{"formula": "amorphous Si0.08Se0.45S0.47", "xc": "ML-r²SCAN+rVV10", "remark": "a learned potential made the glass", "tensile modulus [GPa]": 10.6}
{"formula": "amorphous Al0.46Hf0.38La0.16O1.69", "xc": "ML-r²SCAN+rVV10", "remark": "a learned potential made the glass", "tensile modulus [GPa]": 130}
{"formula": "amorphous Sn36In28S24Sr12 oxide", "xc": "ML-r²SCAN+rVV10", "remark": "a learned potential made the glass", "tensile modulus [GPa]": 79}
{"formula": "amorphous Si–B (7 at.% Si and 93 at.% B, ρ = 3.218 g/cm³)", "xc": "ML-r²SCAN+rVV10", "remark": "a learned potential made the glass", "tensile modulus [GPa]": 561}
{"formula": "amorphous Ge61Mo39 oxide", "xc": "ML-r²SCAN+rVV10", "remark": "a learned potential made the glass", "tensile modulus [GPa]": 40.1}
{"formula": "amorphous B64P20Si16", "xc": "ML-r²SCAN", "remark": "a learned potential made the glass; the modulus is about 15% above a fully relaxed glass's", "tensile modulus [GPa]": 148}
{"formula": "amorphous In0.22As0.3Se0.43S0.05", "xc": "ML-r²SCAN+rVV10", "remark": "a learned potential made the glass", "tensile modulus [GPa]": 27.3}
{"formula": "amorphous Ta0.46La0.41Si0.13O2.025", "xc": "ML-r²SCAN+rVV10", "remark": "a learned potential made the glass", "tensile modulus [GPa]": 83}
{"formula": "amorphous Hf0.48La0.21Zr0.21Nb0.1O1.945", "xc": "ML-r²SCAN+rVV10", "remark": "a learned potential made the glass", "tensile modulus [GPa]": 120}
{"formula": "amorphous LaZrInOxNy (La:Zr:In = 36:36:28, O:N = 81:19)", "xc": "ML-r²SCAN+rVV10", "remark": "a learned potential made the glass", "tensile modulus [GPa]": 97}
{"formula": "amorphous SiTiOxNy (Si:Ti = 96:4, O:N = 93:7)", "xc": "ML-r²SCAN+rVV10", "remark": "a learned potential made the glass", "tensile modulus [GPa]": 77}
{"formula": "amorphous Zr66La34 oxide", "xc": "ML-r²SCAN+rVV10", "remark": "a learned potential made the glass", "tensile modulus [GPa]": 113}
{"formula": "amorphous Al0.58In0.14Te0.07Se0.21", "xc": "ML-r²SCAN+rVV10", "remark": "a learned potential made the glass", "tensile modulus [GPa]": 59}
{"formula": "amorphous Lu72N22H6 at 2.165 g/cm³", "xc": "ML-r²SCAN+rVV10", "remark": "a learned potential made the glass", "tensile modulus [GPa]": 81}
{"formula": "amorphous Hf0.91Pb0.09O1.91", "xc": "ML-r²SCAN+rVV10", "remark": "a learned potential made the glass", "tensile modulus [GPa]": 134}
{"formula": "amorphous Si45Zr41Ta14 oxide", "xc": "ML-r²SCAN+rVV10", "remark": "a learned potential made the glass", "tensile modulus [GPa]": 85}